Crystal, Method, Remark, Work per unit area to separate the interface into two free surfaces [J m⁻²]
P63/mmc Hf(10-10) on I4/mmm Ca4Bi2O(001), ML-r2SCAN+rVV10, this method failed a lab check, 1.55
R-3m Y2C(10-14) on P213 RuSi(100), ML-r2SCAN+rVV10, this method failed a lab check, 3.20
sodium hydride (100)/rhombohedral gallium oxide (10-11) stack, ML-r2SCAN+rVV10, this method failed a lab check, 1.16
P4/mmm K2PtCl4(111) on P3121 GaAsO4(01-12), ML-r2SCAN+rVV10, this method failed a lab check, 0.55
"I41/amd Sn(100) on Im-3m W(100), fit 4", ML-r2SCAN+rVV10, this method failed a lab check, 3.67
Ibam SiS2(110) on Cmc21 Cs2S3(110), ML-r2SCAN+rVV10, this method failed a lab check, 0.15
"copper(100)/vanadium nitride (100) stack, coincidence cell 2", ML-r2SCAN+rVV10, this method failed a lab check, 1.88
K2HgO2(110)/zinc oxide (10-10) stack, ML-r2SCAN+rVV10, this method failed a lab check, 0.92
potassium zinc fluoride (110)/bismuth orthosilicate (100) stack, ML-r2SCAN+rVV10, this method failed a lab check, 0.87
Hf5Te4(100)/tetragonal zirconia(101) stack, ML-r2SCAN+rVV10, this method failed a lab check, 0.77
Cmcm CrB(111) on I-42d SiO2(001), ML-r2SCAN+rVV10, this method failed a lab check, 1.75
lead fluoride (111)/hafnium oxide (010) [Pbca] stack, ML-r2SCAN+rVV10, this method failed a lab check, 1.62
lanthanum vanadate (010)/CdZnTe2(100) [zincblende (110)] stack, ML-r2SCAN+rVV10, this method failed a lab check, 0.41
Pt6Si5(001)/nickel(100) stack, ML-r2SCAN+rVV10, this method failed a lab check, 4.31
LaPt2(111)/YNiSb(110) stack, ML-r2SCAN+rVV10, this method failed a lab check, 2.38
cubic cadmium sulfide (110)/diniobium carbide (201) stack, ML-r2SCAN+rVV10, this method failed a lab check, 2.24
barium fluoride (111)/Cu3Au(111) stack, ML-r2SCAN+rVV10, this method failed a lab check, 0.67
iron(100)/titanium cobalt antimonide (100) stack, ML-r2SCAN+rVV10, this method failed a lab check, 3.18
palladium disulfide (001)/4H silicon carbide (0001)A stack, ML-r2SCAN+rVV10, this method failed a lab check, 1.97
iron platinum (001)/Sr3P2O8(01-12) stack, ML-r2SCAN+rVV10, this method failed a lab check, 0.96
Pbcn CaNb2O6(100) on Fm-3m AcH2(110), ML-r2SCAN+rVV10, this method failed a lab check, 1.90
Fm-3m LiF(100) on P6/mmm BaAg5(0001), ML-r2SCAN+rVV10, this method failed a lab check, 0.43
PtIn2(111)/BaAgSb(11-20) stack, ML-r2SCAN+rVV10, this method failed a lab check, 1.09
BaNb7O9(001)/titanium dioxide (100) [P42/mnm] stack, ML-r2SCAN+rVV10, this method failed a lab check, 1.13